Surrogate-model predictions for known or invented materials (not calculations).

With ML-r²SCAN, we obtain for CoPd₃Se (space group P2₁, #4) an incompressibility of 128 GPa.
Calculations on Co₃Ni₆Pd₆Se₄S₁₈ (space group P1, #1) with ML-r²SCAN yield an incompressibility of 88 GPa.
Calculations on LaNbO₄ (space group I4₁/amd, #141) with ML-r²SCAN yield an incompressibility of 113 GPa.
Calculations on PbWO₄ (space group I4₁/a, #88) with ML-r²SCAN yield an incompressibility of 73 GPa.